Machine-learning estimates, not calculations

α-SnO (space group P4/nmm), Y replacing a Sn atom beside As substituting for Sn / estimated HSE06 / binding energy when E_F lies at the conduction band's bottom 0.56 eV
germanium, mobile interstitial Ru with charge 0 / ML-predicted r2SCAN / migration barrier 0.72 eV
cassiterite (SnO2), Ga at a Sn site beside C at an O site / ML-predicted HSE06 / Fermi-level-dependent binding energy at the valence band's top 2.75 eV
hafnon (HfSiO4), Cu_Hf substitutional defect and La at a site normally held by Hf on neighbouring sites / surrogate HSE06 / binding energy (positive if they attract) (Fermi level at the conduction band's bottom) -0.63 eV